These calculated values have been blurred a little, so none is exact

alpha-Al2O3 (R-3c), magnesium in place of one aluminum atom paired with a Ti_Al substitution | approximate HSE06 | +1/0 level, VBM-referenced 0.23 eV
HfZrO4 (Pc), aluminum on the hafnium site paired with tantalum on the hafnium site, an ordered alloy | approximate HSE06 | transition level above valence band (-1/-2) 5.31 eV